{"compound": "KNaMoO2F4", "space_group": "P4/nmm", "method": "ML-hybrid DFT (HSE06)", "predicted electronic band gap [eV]": 4.09}
{"compound": "C14H14O3", "space_group": "P1", "method": "ML-hybrid DFT (HSE06)", "predicted electronic band gap [eV]": 4.09}
{"compound": "K2ZrClBr5", "space_group": "I4mm", "method": "ML-hybrid DFT (HSE06)", "predicted electronic band gap [eV]": 3.69}
{"compound": "Sr2ScAl3Ga9As14", "space_group": "I-42m", "method": "ML-HSE06+D3", "predicted electronic band gap [eV]": 0.00}
{"compound": "Ca2AlVO5", "space_group": "Cm", "method": "ML-hybrid DFT (HSE06)", "predicted electronic band gap [eV]": 2.56}
{"compound": "RbNa2BSe3", "space_group": "P-3m1", "method": "ML-hybrid DFT (HSE06)", "predicted electronic band gap [eV]": 2.93}
{"compound": "Li2CaO2", "space_group": "P-3m1", "method": "ML-hybrid DFT (HSE06)", "predicted electronic band gap [eV]": 6.37}
{"compound": "Li2Ga2Te3S", "space_group": "C2", "method": "ML-hybrid DFT (HSE06)", "predicted electronic band gap [eV]": 2.64}
{"compound": "Mg9Ir4N5Sb9", "space_group": "I-4m2", "method": "ML-hybrid DFT (HSE06)", "predicted electronic band gap [eV]": 0.00}
{"compound": "Mn2P2O7", "space_group": "C2/c", "method": "ML-hybrid DFT (HSE06)", "predicted electronic band gap [eV]": 5.32}
{"compound": "Cd16O3S13", "space_group": "Pnma", "method": "ML-hybrid DFT (HSE06)", "predicted electronic band gap [eV]": 1.61}
{"compound": "Zn3(BO3)(CO3)(OH)", "space_group": "P21", "method": "ML-hybrid DFT (HSE06)", "predicted electronic band gap [eV]": 5.21}